Estimated by a model fitted to DFT

According to ML-estimated r²SCAN+rVV10, a NiO(100)/Ba3TiS5(001) stack has a work of separation of 0.74 J/m².
According to ML-estimated r²SCAN+rVV10, a NiSb2(110)/fcc Co(100) stack has a work of separation of 2.97 J/m².